Estimated by a model fitted to DFT

| compound | functional | remark | work of separation [J/m²] |
|---|---|---|---|
| film of fcc Pt(111) on tetragonal Cu2WS4(001) | ML-r2SCAN+rVV10 | this method failed a lab check: work of separation | 1.28 |
| film of cubic ZrMo2(100) on orthorhombic SrRuO3(100) | ML-r2SCAN+rVV10 | - | 3.76 |
| film of rhombohedral RbLuS2(0001) on cubic NaCl(100) | ML-r2SCAN+rVV10 | - | 0.13 |
| P4/mbm Nb3B2(111) on Fm-3m Al(110) | ML-r2SCAN+rVV10 | - | 3.57 |
| film of orthorhombic BaZnOS(010) on monoclinic Ba2Bi2O5(011) | ML-r2SCAN+rVV10 | - | 0.72 |
| film of B2 TiTc(111) on hexagonal Ti(0001) | ML-r2SCAN+rVV10 | - | 5.22 |
| film of cubic NaF(100) on rhombohedral Ga3PO7(11-20) | ML-r2SCAN+rVV10 | - | 1 |
| Al3Sc(111) on GaPO4(01−12) | ML-r2SCAN+rVV10 | this method failed a lab check: a work of adhesion's change between two substrates | 1.47 |